AlN3OSi2 (#11) | ML-r²SCANh | E_form: -1.77 eV/atom
Cr2Pt6Ru (#189) | ML-r²SCAN+rVV10 | E_form: -0.19 eV/atom
Ge4Nd3Sr2 (#12) | ML-r2SCAN | E_form: -0.79 eV/atom
Pt2Pd (Pnma) | ML-r2SCAN | E_form: 0.00 eV/atom
GeMo2Nb2Se8 (#14) | ML-r²SCAN+rVV10 | E_form: -0.79 eV/atom
Ag2In9Sr3 (#71) | ML-r2SCAN | E_form: -0.40 eV/atom
AlCo4N5 (#82) | ML-r2SCAN | E_form: -0.11 eV/atom
As4BeGa2Si (#82) | ML-r2SCAN | E_form: -0.35 eV/atom
RuScY (#107) | ML-r2SCAN | E_form: -0.40 eV/atom
Ru4WAl2Si (I4/mcm) | ML-r2SCAN | E_form: -0.58 eV/atom
Cl3ITc (#71) | ML-r²SCAN+rVV10 | E_form: -0.81 eV/atom
Fe6Ge4Te13 (#217) | ML-r2SCAN | E_form: -0.03 eV/atom